Predictions of a model fitted to DFT for real and hypothetical materials:

Cd1 Li2 S4 Sn1 [I4̄] was studied in ML-r2SCAN (remark: without LO-TO splitting), where its maximum zone-center phonon frequency (no LO-TO splitting) equals 386 1/cm.
Within ML-r2SCAN, Y2Ta2InSbO12 [P-1] (remark: without LO-TO splitting) is found to have a maximum zone-center phonon frequency (no LO-TO splitting) of 824 1/cm.
Within ML-r2SCAN, Ba1 P3 [Pbam] (remark: without LO-TO splitting) is found to have a maximum zone-center phonon frequency (no LO-TO splitting) of 464 1/cm.
Br1 F3 Ge2 [P2₁3] was studied in ML-r2SCAN (remark: without LO-TO splitting), where its maximum zone-center phonon frequency (no LO-TO splitting) equals 496 1/cm.
potassium tetrasilicate [P4̄2₁m] was studied in ML-r2SCAN (remark: without LO-TO splitting), where its maximum zone-center phonon frequency (no LO-TO splitting) equals 1195 1/cm.
Ba4 Mg1 N6 Si2 [Fddd] was studied in ML-r2SCAN (remark: without LO-TO splitting), where its maximum zone-center phonon frequency (no LO-TO splitting) equals 859 1/cm.
NiGa2O4 [P4122] was studied in ML-r2SCAN+U (remark: without LO-TO splitting), where its maximum zone-center phonon frequency (no LO-TO splitting) equals 719 1/cm.
Within ML-r2SCAN, Ag2 O11 Te4 [P1̄] (remark: without LO-TO splitting) is found to have a maximum zone-center phonon frequency (no LO-TO splitting) of 786 1/cm.
O3 S1 Sr4 [R3̄m] was studied in ML-r2SCAN+rVV10 (remark: without LO-TO splitting), where its maximum zone-center phonon frequency (no LO-TO splitting) equals 431 1/cm.
Mg3Ga9As11 [R3m] was studied in ML-r2SCAN+rVV10 (remark: without LO-TO splitting), where its maximum zone-center phonon frequency (no LO-TO splitting) equals 330 1/cm.
Within ML-r2SCAN+rVV10, BiNiO2F [P4mm] (remark: without LO-TO splitting) is found to have a maximum zone-center phonon frequency (no LO-TO splitting) of 568 1/cm.
GaNbO4 [C2/m] was studied in ML-r2SCAN (remark: without LO-TO splitting), where its maximum zone-center phonon frequency (no LO-TO splitting) equals 929 1/cm.